Surrogate-model predictions for known or invented materials (not first-principles results).

At the ML-r²SCAN level, cubic Ca3Co4Si4 (space group I-43m, cubic) shows a bulk over shear modulus of 1.70.

At the ML-r²SCAN+rVV10 level, LaSeF (space group Pnma) shows a bulk over shear modulus of 2.42.

At the ML-r²SCAN+U level, BaMn2V2O8 (space group R-3) shows a bulk over shear modulus of 1.88.

At the ML-r²SCAN level, orthorhombic LaInGeFe2 (space group Imm2, orthorhombic) shows a bulk over shear modulus of 1.93.